Surrogate-model predictions

body-centered cubic Na(110) covered by cubic TmAu(111) was studied in ML-predicted r2SCAN+rVV10, where its work of separation (WoS) equals 1.2 J/m².

Within ML-predicted r2SCAN+rVV10, NaCl-type PaAs(100) covered by cubic Ir(111) is found to have a work of separation (WoS) of 4.2 J/m².